Machine-learning estimates, not calculations

According to estimated r²SCAN+rVV10, an Os(10-11) [P6_3/mmc]/ZrNi3(10-11) [P6_3/mmc] junction has a work of separation W_sep of 5.36 J/m^2.
According to estimated r²SCAN+rVV10, P63/mmc V2AlC(0001) on P213 PtAl(100) has a work of separation W_sep of 4.29 J/m^2.
At the estimated r²SCAN+rVV10 level, a Ni2Si(101) [Pnma]/BaMgF4(010) [Cmc2_1] junction (remark: this method failed a lab check: work of separation) shows a work of separation W_sep of 0.53 J/m^2.
At the estimated r²SCAN+rVV10 level, a KLaO2(0001) [R-3m]/AlGaN2(110) [Pmc2_1] [wurtzite (10-10)] junction shows a work of separation W_sep of 0.54 J/m^2.